Neural-network predictions (not calculations):

ML-DFT (r2SCAN) run on Ti6O7N3(1 0 0) surface (#8) finished: surface formation energy = 0.99 J/m²
ML-DFT (r2SCAN) run on Na2CdSnS4(1 0 2) surface (#82) finished: surface formation energy = 0.42 J/m²
ML-DFT (r2SCAN) run on ordered Sr0.5Ca0.5Au2Si2(1 0 0) surface (#5) finished: surface formation energy = 0.87 J/m²
ML-DFT (r2SCAN) run on Ho3Ge2Se(1 2 1) surface (#71) finished: surface formation energy = 0.83 J/m²